# Predictions of a model fitted to DFT for known or invented materials

ML-r²SCAN+rVV10 run on orthorhombic KRbZnH4 (potassium rubidium zinc hydride) (Pnma) finished: estimated V(dE_g/dV) = -0.91 eV